film of Os(10-10) on NbO2(101) / ML-r2SCAN+rVV10 with HSE06 band edges (remark: this method failed a lab check) / n-type Schottky barrier 0.52 eV
I4/mcm V5Si3(110) on Fm-3m MgSe(100) / ML-r2SCAN+rVV10 with HSE06 band edges (remark: this method failed a lab check) / n-type Schottky barrier 0.09 eV
film of NiSi(001) on ZnGa2O4(100) / ML-r2SCAN+rVV10 with HSE06 band edges (remark: this method failed a lab check) / n-type Schottky barrier 0.63 eV
film of ScAl3(111) on CuScO2(11-20) / ML-r2SCAN+rVV10 with HSE06 band edges (remark: this method failed a lab check) / n-type Schottky barrier 1.43 eV